About these data: all values are estimated by a machine-learned model of the named method and are neither calculated nor measured. Some random noise has been added.

The binding energy (positive if they attract) (between neutral defects) that estimated HSE06 hybrid DFT assigns to V_Ge-Alᵢ in zinc-blende SiGe (F-43m, #216, ordered alloy structure) is 4.0 eV.
We consider W(110)/SiO2(111) (α-cristobalite structure) with S at a coverage of 0.80 ML between film and substrate (remark: this method failed a lab check: a work of adhesion's change between two substrates), for which the estimated r2SCAN+rVV10 relaxed film-substrate work of separation is about 0.33 J/m².
Estimated HSE06 hybrid DFT E_bind (positive = bound) for neutral pair from neutral constituents for the cadmium-nitrogen pair (Cd_{Si}–N_{Ge}) in zinc-blende SiGe (ordered alloy): about 2.3 eV.
At the estimated HSE06 hybrid DFT level, the defect-pair binding energy (all species neutral, positive for attraction) for an added Ta atom on top of the layer paired with one As atom in place of a host Mo atom at nearest-neighbour distance in monolayer MoTe2 is about 3.0 eV.
Note that the estimated r2SCAN meta-GGA best-site segregation energy (interface minus semiconductor interior) for Hf at an interstitial site where LaZn4 (relaxed from COD 2018489) meets Si(100) (remark: an idealized interface) is -1.29 eV.
The estimated r2SCAN meta-GGA prediction for the interfacial work of separation of the Ni(111)/RuO2(110) (rutile type) interface with 1/2 ML of B (remark: not checked against measurements) is 3.12 J/m².
The estimated r2SCAN+rVV10 prediction for the relaxed adhesion energy (work per area to split the interface, minimized over which surface keeps the impurity) of Ti-terminated Ti5Si3(10-11) (Mn5Si3 type) covered first with 7.4 atoms of Cr per square nanometre and then with Ir(111) (remark: this method has passed no lab check, and failed one on pairs that react) is 5.2 J/m².
Estimated r2SCAN meta-GGA predicts the segregation energy (energy change on moving the dopant from inside the semiconductor to its most stable interface site) for the Zr interstitial at the Si(111) face beneath a layer of TiNi3 (relaxed from COD 1010452) (remark: an idealized interface) to be -3.5 eV.
Based on estimated HSE06 hybrid DFT, the E_b (positive = bound) for neutral defects for the tantalum-chlorine pair (TaSi–ClSi) in silicon-I is estimated at 1.8 eV.
With exchange and correlation described by estimated HSE06 hybrid DFT, the binding energy of the added interstitial for the defect in silicon-I made by adding one vanadium atom in an interstitial position to a vacancy whose nearest neighbours include one Zn (remark: all defects neutral) is 2.4 eV.
For a system consisting of a Cu–Ru defect pair (Cu_Ge–Ru_Si) in zinc blende Si₀.₅Ge₀.₅ (ordered alloy structure), the estimated HSE06 hybrid DFT E_bind for neutral defects (energy cost of separating the pair) is 0.3 eV.
Next is the Pd(111)/Hf-terminated SrHfO3(101) (orthorhombic perovskite type) boundary decorated with an amount of Cl equivalent to 0.43 ML (remark: this method failed a lab check: a work of adhesion's change between two substrates), where estimated r2SCAN+rVV10 puts the interfacial work of separation (both surfaces relaxed, impurity retained by the one that binds it more strongly) at about 0.8 J/m².
